crystal  method  remark  work of separation [J/m^2]
Ga(010)/HfSiO4(100)  ML-r2SCAN+rVV10  this method failed a lab check  0.7